Approximate values from a learned model for materials that may not exist (not first-principles results):

Task: estimate the ML-DD-RSH-CAM result for a vacancy on the O sublattice in SrSb2O6 [No. 162] (remark: further charges may be stable).
Answer: transition level above valence band (0/-1) 6.24 eV